These calculated values have been blurred a little, so none is exact

formula & case & theory & remark & result \\
\hline
baddeleyite-type HfO2 & complex of Ti at a Hf site and interstitial Li & approximate HSE06 & - & E(+1/0) − E_VBM 3.89 eV \\
4H-SiC & scandium substituting for silicon next to a vacancy on the silicon site & approximate HSE06 & Sc_Si–v_Si(-2) can rearrange into a lower defect; Sc_Si–v_Si can rearrange into a lower defect; v_Si can rearrange into a lower defect & reaction energy gain for Sc_Si(-1) + v_Si(-1) → Sc_Si–v_Si(-2) -0.29 eV \\